Task: estimate the ML-r2SCAN meta-GGA result for Zr2N (space group Pnnm, #58).
Answer: second-order elastic constant C13 108 GPa

Task: estimate the ML-r2SCAN meta-GGA result for LaYPdGa2 (space group P4/nmm).
Answer: second-order elastic constant C13 60 GPa

Q: What does ML-r2SCAN+rVV10 give for Ba5AsSe8N5F12 (space group P2_1, #4)?
A: The second-order elastic constant C13 is 23 GPa.

Q: What does ML-r2SCAN+U give for NaFeSbP2O8(OH) (space group P2_1/c, #14)?
A: The second-order elastic constant C13 is 43 GPa.

Task: estimate the ML-r2SCAN+rVV10 result for Ba8Pt3S (space group R-3m, #166).
Answer: second-order elastic constant C13 8 GPa

Task: estimate the ML-r2SCAN meta-GGA result for ZrRhSn2 (space group Pmmn, #59).
Answer: second-order elastic constant C13 92 GPa

Q: What does ML-r2SCAN meta-GGA give for Ir4CuAu (space group P4/mmm, #123)?
A: The second-order elastic constant C13 is 202 GPa.

Q: What does ML-r2SCAN+rVV10 give for NiLu2O4 (space group Cc)?
A: The second-order elastic constant C13 is 104 GPa.